tetragonal TiSb₂(112)/cubic BeSe(110) contact | ML-r2SCAN+rVV10 with HSE06 band edges (remark: this method failed a lab check) | electron injection barrier: 1.49 eV
rutile IrO₂(100)/orthorhombic SrCO₃(001) contact, coincidence cell 2 | ML-r2SCAN+rVV10 with HSE06 band edges (remark: this method failed a lab check) | electron injection barrier: 3.86 eV
TaN(101̄0) [P6̄2m]/rock-salt LiH(100) contact | ML-r2SCAN+rVV10 with HSE06 band edges (remark: this method failed a lab check) | electron injection barrier: 1.13 eV
tetragonal Mo₅Si₃(101)/rhombohedral RbTbS₂(101̄1) contact | ML-r2SCAN+rVV10 with HSE06 band edges (remark: this method failed a lab check; 4f levels left out) | electron injection barrier: 0.53 eV